Task: estimate the ML-r2SCAN result for orthorhombic tripotassium phosphate [Pmn2₁] (remark: without LO-TO splitting).
Answer: highest zone-center phonon 1037 cm⁻¹

Q: What does ML-r2SCAN+rVV10 give for monoclinic ytterbium(III) bromide [C2/c] (remark: without LO-TO splitting)?
A: The highest zone-center phonon is 186 cm⁻¹.

Task: estimate the ML-r2SCAN+rVV10 result for monoclinic ScAl₆ZnInSe₁₂ [P2₁] (remark: without LO-TO splitting).
Answer: highest zone-center phonon 431 cm⁻¹

Q: What does ML-r2SCAN give for orthorhombic Ir₂MgZnSr₅ [Cmc2₁] (remark: without LO-TO splitting)?
A: The highest zone-center phonon is 242 cm⁻¹.

Task: estimate the ML-r2SCAN result for monoclinic tantalum oxytrifluoride [Cc] (remark: without LO-TO splitting).
Answer: highest zone-center phonon 950 cm⁻¹

Q: What does ML-r2SCAN+rVV10 give for monoclinic BaSnS₃ [P2₁/c] (remark: without LO-TO splitting)?
A: The highest zone-center phonon is 395 cm⁻¹.

Q: What does ML-r2SCAN give for rhombohedral MgGa₂SiN₄ [R3̄] (remark: without LO-TO splitting)?
A: The highest zone-center phonon is 862 cm⁻¹.

Q: What does ML-PBE0 give for tetragonal RaSr₇Ga₄Nb₄S₂₄ [P4̄] (remark: without LO-TO splitting)?
A: The highest zone-center phonon is 463 cm⁻¹.